Estimates, from a fitted model

Columns: ML-estimated refractive index; ML-estimated tensile modulus [GPa]; ML-estimated incompressibility [gigapascals]
Eu₂O₂(CN₂) 2.15, 101, 104
Na₂Ti₄O₉ (sodium tetratitanate) 2.11, 149, 115
LaO₃Sm (Pnma, no. 62) 2.10, 162, 136
Cs₂NiS₂O₁₄H₁₂ 1.50, 25.6, 22.0
KLi(CN)₂ 1.42, 14.6, 13.7
KSb₃C₂O₁₂ 1.74, 92, 66
Tl₉Hg₂Sb₃Se₁₁ 3.42, 23.9, 21.7
Al₀.₄₂In₁.₅₈O₃ 1.98, 201, 190